Surrogate-model predictions

[ML-r2SCAN+rVV10] I4/mmm NbGa3(001) on Immm CsS(101) (remark: this method failed a lab check: work of separation): W_sep = 0.38 J/m^2
[ML-r2SCAN+rVV10] trigonal Ni2In3 (0001)/rhombohedral Al4C3 (0001) stack (remark: this method failed a lab check: work of separation): W_sep = 0.83 J/m^2
[ML-r2SCAN+rVV10] tetragonal Hf3Si2 (100)/cubic HfN (100) stack: W_sep = 2.79 J/m^2
[ML-r2SCAN+rVV10] Pnma IrGe(101) on Fd-3m LuRh2(111): W_sep = 3.68 J/m^2